{"formula": "F-43m ZnSe(110) on Fm-3m K2PdCl6(100)", "xc": "ML-r2SCAN+rVV10", "interfacial dipole energy [eV]": 0.88}